ML estimates for materials that may not exist (not simulated directly).

glassy Ge–As–Te–Se (36 at.% Ge, 10 at.% As, 3 at.% Te and 51 at.% Se) by ML-r2SCAN+rVV10 (remark: a learned potential made the glass) -> formation energy -0.13 eV per atom
amorphous Y74Mg19Si7 oxide by ML-r2SCAN+rVV10 (remark: a learned potential made the glass) -> formation energy -3.62 eV per atom
amorphous C77H23 at 1.752 g/cm³ by ML-r2SCAN+rVV10 (remark: a learned potential made the glass) -> formation energy 0.34 eV per atom
melt-quenched amorphous Ag–Ge–Sb (84 at.% Ag, 4 at.% Ge and 12 at.% Sb) by ML-r2SCAN+rVV10 (remark: a learned potential made the glass) -> formation energy 0.08 eV per atom
amorphous B52La29Sb12Ti7 oxide by ML-r2SCAN+rVV10 (remark: a learned potential made the glass) -> formation energy -2.88 eV per atom
glassy lanthanum hafnium oxynitride (La₀.₈₂Hf₀.₁₈O₀.₇₆₂N₀.₅₅₂) by ML-r2SCAN+rVV10 (remark: a learned potential made the glass) -> formation energy -2.72 eV per atom
melt-quenched amorphous iron-indium-phosphorus (70 at.% Fe, 10 at.% In and 20 at.% P) by ML-r²SCAN (remark: a learned potential made the glass) -> formation energy -0.04 eV per atom
amorphous Ge11Sb7Se82 by ML-r2SCAN+rVV10 (remark: a learned potential made the glass) -> formation energy -0.05 eV per atom
glassy aluminum oxynitride (AlO₀.₃₂₁N₀.₇₈₆) by ML-r2SCAN+rVV10 (remark: a learned potential made the glass) -> formation energy -1.85 eV per atom
glassy niobium-titanium-hydrogen (40 at.% Nb, 40 at.% Ti and 20 at.% H, 2.412 g/cc) by ML-r2SCAN+rVV10 (remark: a learned potential made the glass) -> formation energy 0.07 eV per atom
glassy Sc₀.₅₄Ta₀.₄₆Ox by ML-r2SCAN+rVV10 (remark: a learned potential made the glass) -> formation energy -3.43 eV per atom
glassy Ge–Te–Se (4 at.% Ge, 57 at.% Te and 39 at.% Se) by ML-r2SCAN+rVV10 (remark: a learned potential made the glass) -> formation energy 0.09 eV per atom